1. rhombohedral CsICl$_2$(0001)/cubic InSb(110) heterointerface: ML-r2SCAN+rVV10 with HSE06 band edges valence-band offset (CsICl$_2$ minus InSb) -1.75 eV